## Ti3Nb2Mn5 (Pmmn)
ML-DFT-r2SCAN results
plasma frequency: 3.29 eV

## TaRhAs2 (Pnma)
ML-r2SCAN, from the Fermi surface results
mean plasma frequency: 2.88 eV

## Hf14Sc6In3S3N7 (Pmma)
ML-DFT-r2SCAN results
plasma frequency: 2.58 eV

## ScCu4Si (F-43m)
ML-DFT-r2SCAN results
plasma frequency: 4.25 eV

## YScPd (Pnma)
ML-DFT-r2SCAN results
plasma frequency: 2.16 eV

## YPd6Al4 (P-6m2)
ML-DFT-r2SCAN results
plasma frequency: 3.92 eV

## PtAuSe4 (P2/m)
ML-DFT-r2SCAN results
plasma frequency: 2.44 eV

## Nb3TiPt2 (Fd-3m)
ML-r2SCAN, from the Fermi surface results
mean plasma frequency: 2.19 eV

## Pb2CuZnO2S2 (P3m1)
ML-DFT-r2SCAN results
plasma frequency: 2.04 eV

## RhCuP (F-43m)
ML-DFT-r2SCAN results
plasma frequency: 6.97 eV

## Y7MnZnCo8Pt3 (R3m)
ML-DFT-r2SCAN results
plasma frequency: 2.16 eV

## SrY4Zn5 (P4/mmm)
ML-DFT-r2SCAN results
plasma frequency: 3.56 eV

## Ca2La6Ga12Co3 (P1)
ML-DFT-r2SCAN results
plasma frequency: 1.60 eV

## Mg3Zr4N7 (R3)
ML-DFT-r2SCAN results
plasma energy in r2SCAN: 3.22 eV

## MnNi8Al2 (C2/m)
ML-DFT-r2SCAN results
plasma frequency: 3.77 eV

## InNiRuZn (Pmmm)
ML-DFT-r2SCAN results
plasma frequency: 4.57 eV

## Y4Ag3Ga (R-3m)
ML-DFT-r2SCAN results
plasma frequency: 3.69 eV

## YCuNiS4 (Pnma)
ML-r2SCAN+rVV10 results
plasma frequency: 1.11 eV

## Sc3AlB (Pm-3m)
ML-DFT-r2SCAN results
plasma frequency: 2.94 eV

## ZrCo6Ge6 (Immm)
ML-DFT-r2SCAN results
plasma frequency: 2.72 eV

## Mg3MnRh3 (R-3m)
ML-DFT-r2SCAN results
plasma frequency: 3.92 eV

## ScHf2P (Cmcm)
ML-DFT-r2SCAN results
plasma frequency: 2.79 eV

## Ti8Zn4Ga7AgGe (Immm)
ML-DFT-r2SCAN results
plasma frequency: 2.26 eV

## Tm3Pd4Ge4 (Immm)
ML-DFT-r2SCAN results
plasma frequency: 3.20 eV

## Sc5InSi24As10 (P1)
ML-DFT-r2SCAN results
plasma frequency: 1.10 eV

## ScPd5Pt6 (Immm)
ML-DFT-r2SCAN results
plasma frequency: 4.33 eV

## Ti2Ta4Si3C3 (C2/c)
ML-DFT-r2SCAN results
plasma frequency: 4.27 eV

## MgV23Zn7Ir14Ru3 (Cmmm)
ML-DFT-r2SCAN results
plasma frequency: 2.43 eV

## WRhPt2 (I4/mmm)
ML-DFT-r2SCAN results
plasma frequency: 5.37 eV

## Zr3Ni7As4 (C2/m)
ML-DFT-r2SCAN results
plasma frequency: 2.11 eV

## La2MgAsS6 (P21/c)
ML-DFT-r2SCAN results
plasma frequency: 1.23 eV

## SrHf2Al6Ge3 (Pmm2)
ML-DFT-r2SCAN results
plasma frequency: 3.79 eV